# ML estimates for real and hypothetical materials

1. vanadium(II) phosphate (V$_{3}$(PO$_{4}$)$_{2}$) in Cmce: ML-r²SCAN+U+rVV10 largest phonon DOS gap 218 cm-1
2. NiCu$_{2}$Y$_{2}$ in Immm: ML-r2SCAN Poisson's ratio (μ) 0.376